A fitted model's guesses for real and hypothetical materials (not first-principles results).

Task: estimate the ML-r2SCAN with HSE06 band edges result for V_Y in yttrium disulfide in No. 62 (at the allowed chemical potentials that minimize its formation energy) (remark: further charges may be stable).
Answer: defect formation enthalpy with the Fermi energy at midgap 1.79 eV

Task: estimate the ML-r2SCAN result for NbTlO4 in Pnna.
Answer: conduction-band effective mass 0.68 m0

Q: What does ML-r2SCAN give for the CsAsS3 (111) surface in No. 64?
A: The surface energy is 0.13 J m-2.

Q: What does ML-r2SCAN with hybrid band edges give for a SiGe channel with an amorphous B0.7Nb0.3O1.8 dielectric (remark: a learned potential made the glass; this method failed a lab check)?
A: The electron tunneling barrier is 1.20 eV.

Task: estimate the ML-RPBE result for the ordered ZnGe0.5Si0.5P2 (100) surface in No. 82.
Answer: H adsorption energy (RPBE) -0.12 eV

Task: estimate the ML-r2SCAN result for the Y2MgPd9 (001) surface in No. 123.
Answer: surface energy 1.52 J m-2

Task: estimate the ML-r2SCAN result for amorphous Zr57Ta15Si13Cu15 (remark: a learned potential made the glass).
Answer: formation energy -0.15 eV/atom

Task: estimate the ML-r2SCAN result for the (10-14) surface of Ta3TiRe2B12 in P6/mmm.
Answer: work function φ 4.62 eV

Task: estimate the ML-HSE06 with spin–orbit coupling result for Al0.5Ga0.5As0.4375P0.5625/Si0.625Ge0.375 (substrate: GaAs(001)) (remark: this method failed a lab check).
Answer: conduction band step from the first layer to the second layer -0.34 eV

Q: What does ML-r2SCAN with hybrid band edges give for a GaN channel with an amorphous Si0.9Sc0.1O1.95 dielectric (remark: a learned potential made the glass; this method failed a lab check)?
A: The electron tunneling barrier is 4.01 eV.

Q: What does ML-r2SCAN give for the Al–Ir exchange defect in Ir3Al in No. 63 (charge: 0)?
A: The energy required to interchange two atoms on nearby lattice sites is 0.95 eV.

Q: What does ML-r2SCAN give for iron monocarbide in No. 62?
A: The orientation-averaged linear expansion coefficient α(300 K) is 7.4 10⁻⁶/K.

Q: What does ML-r2SCAN give for thallium in gold at 550 K?
A: The Gibbs energy of GB segregation is -0.39 eV.

Q: What does ML-r2SCAN give for the SiPd2 (105) surface in No. 139?
A: The work function φ is 4.71 eV.

Q: What does ML-r2SCAN+rVV10 give for ordered KLi2Sb0.5As0.5 in No. 1?
A: The modulus of rigidity is 12.1 GPa.

Task: estimate the ML-r2SCAN result for the YRh2Sr (114) surface in No. 139.
Answer: work function φ 2.72 eV

Q: What does ML-r2SCAN with HSE06's shift give for a-In36S28Si36 (remark: a learned potential made the glass; this method failed a lab check)?
A: The predicted optical gap E_opt from Tauc extrapolation is 0.79 eV.

Q: What does ML-r2SCAN+rVV10 with HSE06 band edges give for R-3c LaAlO3(0001) on I-42d CuBS2(101)?
A: The valence band step from the substrate to the film is -2.58 eV.

Task: estimate the ML-r2SCAN with HSE06 band edges result for S_Mn in Mg31MnO32 in No. 221 (remark: further charges may be stable).
Answer: E(+/0) - E_VBM 2.39 eV

Q: What does ML-r2SCAN+rVV10 give for the SrCaMgN2 (010) surface in No. 5?
A: The surface energy is 1.14 J m-2.

Q: What does ML-r2SCAN give for Tb7GdGe8Au8 in No. 150?
A: The bulk modulus is 97 GPa.

Task: estimate the ML-r2SCAN result for KRuZn2As3 in F222.
Answer: modulus of rigidity 18.6 GPa

Q: What does ML-r2SCAN give for V_Sn (q = 0) in La2Sn2PdPt in No. 189 (Sn-rich conditions)?
A: The defect formation energy is 2.06 eV.

Q: What does ML-r2SCAN+U give for FrMgVF6 in Imma (at 300 K)?
A: The κL (isotopically pure) is 1.88 W/(m K).